# Estimates from a network trained on simulations for real and hypothetical materials

## CsCu2TaSe4 [Ama2]
ML-r²SCANh results
formation energy from the elements: -1.0 eV/atom

## CaLa6AgSn3 [I4/mcm]
ML-r2SCAN results
formation energy from the elements: -0.6 eV/atom

## HfRhPt [Cmcm]
ML-PBEsol results
formation energy from the elements: -0.9 eV/atom

## NiPdTe4 [P2/m]
ML-r²SCAN+rVV10 results
formation energy from the elements: -0.3 eV/atom

## ZrNi4GePd [R32]
ML-r2SCAN results
formation energy from the elements: -0.4 eV/atom

## GaTa3Ru4 [Pmmm]
ML-r2SCAN results
formation energy from the elements: -0.4 eV/atom

## ZrMnAl2 [Pnma]
ML-r2SCAN results
formation energy from the elements: -0.4 eV/atom

## KTc(SO4)2 [R-3]
ML-r2SCAN results
formation energy from the elements: -1.6 eV/atom

## Li2Ni2Co3GaO12 [P-1]
ML-r2SCAN results
formation energy from the elements: -1.4 eV/atom

## HfZr2N [Immm]
ML-r2SCAN results
formation energy from the elements: -1.0 eV/atom

## Co5Ti4 [I4/mmm]
ML-r2SCAN results
formation energy from the elements: -0.3 eV/atom

## BaOs(AsO4)2 [C2/c]
ML-r2SCAN results
formation energy from the elements: -1.6 eV/atom

## Bi3O5 [C2/m]
ML-r2SCAN results
formation energy from the elements: -1.2 eV/atom

## Y5PdAg4 [P4/mmm]
ML-r2SCAN results
formation energy from the elements: -0.4 eV/atom

## CdTh5Se4 [P6/mmm]
ML-r²SCAN+rVV10 results
formation energy from the elements: -1.4 eV/atom

## SrZn3In [I4mm]
ML-r2SCAN results
formation energy from the elements: -0.3 eV/atom

## Y4Zn6GaPt3Au2 [Pnc2]
ML-r2SCAN results
formation energy from the elements: -0.8 eV/atom

## Nb3Zn8Co3Ni8 [I41md]
ML-r2SCAN results
formation energy from the elements: -0.2 eV/atom

## WBSe3 [R3m]
ML-rev-vdW-DF2 results
formation energy from the elements: -0.4 eV/atom

## Cu2InF6 [Immm]
ML-r2SCAN results
formation energy from the elements: -2.1 eV/atom

## CrO3 [P31c]
ML-HSE06 results
formation energy from the elements: -1.5 eV/atom

## Zr3PtN [Imm2]
ML-r2SCAN results
formation energy from the elements: -1.3 eV/atom

## K9BaLa2Np6S18 [P3]
ML-r²SCAN+rVV10 results
formation energy from the elements: -2.0 eV/atom

## Zn8RuRh2 [Immm]
ML-r2SCAN results
formation energy from the elements: -0.2 eV/atom